Learned estimates of DFT results for possibly hypothetical materials:

crystal; space group; case; theory; remark; result
VSO₄·H₂O; C2/c; -; ML-r²SCAN+U; without LO-TO splitting; highest zone-center phonon frequency 3472 cm⁻¹
BaPt₂S₃; P4₁2₁2; Br_S defect; ML-HSE06; further charges may be stable; transition level above valence band (+1/0) 1.61 eV
B₀.₆₁C₀.₃₉ glass (density 2.099 g/cm³); -; -; ML-r²SCAN+rVV10; a learned potential made the glass; Young's modulus 246 GPa
Cu₅MgGe₂O₈; C2/m; -; ML-r2SCAN; -; shear modulus 56 GPa